| Crystal | Method | Remark | Young's modulus (Y) [GPa] |
|---|---|---|---|
| glassy HfO2-Ta2O5-Al2O3 (19 mol% Ta2O5 and 17 mol% Al2O3, balance HfO2) | ML-r2SCAN+rVV10 | a learned potential made the glass | 133 |
| amorphous La72Si28 oxide | ML-r2SCAN+rVV10 | a learned potential made the glass | 78 |
| glassy HfO2-SiO2-Nb2O5 (40.2 mol% SiO2 and 8.7 mol% Nb2O5, balance HfO2) | ML-r2SCAN+rVV10 | a learned potential made the glass | 93 |
| glassy Si–C–H (30 at.% Si, 40 at.% C and 30 at.% H, density 2.154 g/cm³) | ML-r2SCAN+rVV10 | a learned potential made the glass | 154 |
| glassy Si0.85Ca0.15O1.42N0.29 | ML-r2SCAN+rVV10 | a learned potential made the glass | 87 |
| glassy TaSrAlOxNy (Ta:Sr:Al = 48:32:20, O:N = 76:24) | ML-r2SCAN+rVV10 | a learned potential made the glass | 87 |
| glassy Sc2O3/Y2O3-doped HfO2 (9.1 mol% Sc2O3 and 5.1 mol% Y2O3) | ML-r2SCAN+rVV10 | a learned potential made the glass | 145 |
| melt-quenched amorphous Co70B13Al9Nb8 | ML-r²SCAN | a learned potential made the glass; the modulus is about 15% above a fully relaxed glass's | 167 |
| glassy Ta2O5-SiO2-ZrO2-GeO2 (25.9 mol% GeO2, 24.7 mol% ZrO2 and 17.6 mol% Ta2O5, balance SiO2) | ML-r2SCAN+rVV10 | a learned potential made the glass | 75 |
| glassy BaO-Ta2O5-TiO2-Nb2O5 (26.2 mol% TiO2, 14.4 mol% Ta2O5 and 10.6 mol% Nb2O5, balance BaO) | ML-r2SCAN+rVV10 | a learned potential made the glass | 60 |
| glassy HfO2/Al2O3-doped SiO2 (14.7 mol% HfO2 and 4.7 mol% Al2O3) | ML-r2SCAN+rVV10 | a learned potential made the glass | 72 |
| glassy Al2O3-BaO-SnO2 (30.6 mol% SnO2 and 27.4 mol% Al2O3, balance BaO) | ML-r2SCAN+rVV10 | a learned potential made the glass | 74 |